Machine-learning estimates, not calculations

Formula	Method	Remark	Ideal work of separation [J/m2]
P4/mmm NbIr(101) with a Cmcm LaRh(010) overlayer	ML-estimated r2SCAN+rVV10	-	2.6
Fm-3m Cu(100) with a P6/mmm YCu5(10-10) overlayer	ML-estimated r2SCAN+rVV10	-	2.8
W(110)/RuO2(100) (rutile structure) interface	ML-estimated r2SCAN+rVV10	this method has passed no lab check, and failed one on pairs that react	4.4
P63/mmc Ti(10-10) with a C2/m TaSb2(001) overlayer	ML-estimated r2SCAN+rVV10	-	3.7